## fcc Rh, dilute limit of La doping
ML-r²SCAN results
solution energy E_sol (elemental solute reference): 0.44 eV

## Be in I4/mmm, dilute limit of Se doping
ML-r²SCAN results
solution energy E_sol (elemental solute reference): 2.55 eV

## Ag in Fm-3m, dilute limit of Mg doping
ML-r²SCAN results
solution energy E_sol (elemental solute reference): -0.55 eV

## W in Pm-3n, dilute Mo solute
ML-r²SCAN results
solution energy E_sol (elemental solute reference): 0.04 eV

## Co in Fm-3m, dilute Ni solute
ML-r²SCAN results
solution energy E_sol (elemental solute reference): 0.11 eV

## Zr in P63/mmc, dilute limit of Cr doping
ML-r²SCAN results
solution energy E_sol (elemental solute reference): 0.77 eV

## fcc Pt, dilute limit of Ba doping
ML-r²SCAN results
solution energy E_sol (elemental solute reference): 1.43 eV

## Y in P63/mmc, dilute limit of Hf doping
ML-r²SCAN results
solution energy E_sol (elemental solute reference): 0.67 eV

## Ti in P63/mmc, dilute limit of Al doping
ML-r²SCAN results
solution energy E_sol (elemental solute reference): -1.01 eV

## Bi in I41/amd, dilute limit of As doping
ML-r²SCAN results
solution energy E_sol (elemental solute reference): 0.30 eV

## Mn in I-43m, dilute limit of Y doping
ML-r²SCAN results
solution energy E_sol (elemental solute reference): 0.54 eV

## Mg in P63/mmc, dilute limit of Ru doping
ML-r²SCAN results
solution energy E_sol (elemental solute reference): 0.30 eV

## beta-Ca, dilute limit of W doping
ML-r²SCAN results
solution energy E_sol (elemental solute reference): 2.30 eV